Crystal	Space group	System	Functional	Remark	Result
rhombohedral sodium lanthanum disulfide	R-3m	barium substitutional on sodium, under the most favorable growth conditions for the defect	ML-r2SCAN+rVV10 with HSE06 band edges	further charges may be stable	formation energy ΔEf with the Fermi level at the center of the bandgap -0.88 eV
trigonal Ca5SnS6	P-3m1	hydrogen interstitial defect	an ML model of the study of a defect (r2SCAN, against HSE06's band edges)	further charges may be stable	formation energy of the defect with the Fermi level at mid-gap, under growth conditions that favour it 1.82 eV
shandite Co3InSnS2	-	fluorine substitutional on sulfur, under the most favorable growth conditions for the defect	ML-r2SCAN with HSE06 band edges	further charges may be stable	formation energy ΔEf with the Fermi level at the center of the bandgap 1.61 eV
Mg3Si4NiSb4P4	R32	interstitial Ni, in the growth that favours it most	ML-r2SCAN+rVV10 with HSE06 band edges	further charges may be stable	formation energy ΔEf with the Fermi level at the center of the bandgap 1.31 eV